Q: What does ML-r2SCAN+U give for tetragonal Sc2VO4(AsO4) (I-4m2) (at 300 kelvin)?
A: The isotopically pure lattice thermal conductivity is 4.6 W/(m K).

Task: estimate the ML-r2SCAN+U result for hexagonal SrFe6O11 (strontium iron oxide) (P63/mmc) (at 300 kelvin).
Answer: isotopically pure lattice thermal conductivity 3.7 W/(m K)

Q: What does ML-DFT (r2SCAN) give for trigonal CaCd2As2 (calcium cadmium arsenide) (P-3m1) (at 300 kelvin)?
A: The isotopically pure lattice thermal conductivity is 2.47 W/(m K).

Q: What does ML-DFT (r2SCAN) give for orthorhombic K2LiGaAs2 (potassium lithium gallium arsenide) (Ibam)?
A: The mean lattice thermal conductivity with one isotope of each element at 300 K by the Boltzmann equation in r2SCAN is 2.58 W/(m K).

Q: What does ML-DFT (r2SCAN) give for La2ZrO5 (Cmcm) (at 300 K)?
A: The isotopically pure lattice thermal conductivity is 5.5 W/(m K).

Task: estimate the ML-r2SCAN+rVV10 result for monoclinic RbK2InBr4 (rubidium potassium indium bromide) (P2/m) (at 300 kelvin).
Answer: isotopically pure lattice thermal conductivity 0.56 W/(m K)

Task: estimate the ML-r2SCAN+rVV10 result for HfTiS4 (C2/m) (at 300 K).
Answer: isotopically pure lattice thermal conductivity 4.4 W/(m K)

Q: What does ML-DFT (r2SCAN) give for triclinic BaAu2F8 (barium gold fluoride) (P-1) (at 300 kelvin)?
A: The isotopically pure lattice thermal conductivity is 0.96 W/(m K).